These calculated values have been blurred a little, so none is exact

compound  symmetry  case  functional  remark  result
zinc-blende InP  F-43m  Sn replacing an In atom next to a missing In atom  approximate HSE06  Sn_In–v_In can rearrange into a lower defect; v_In can rearrange into a lower defect  binding energy with the Fermi level at the conduction band's bottom 1.03 eV
polar orthorhombic HfO2  -  C_O-C_O pair  approximate HSE06  a level of C_O–C_O may be missing  pair binding energy for a Fermi level at mid-gap 5.94 eV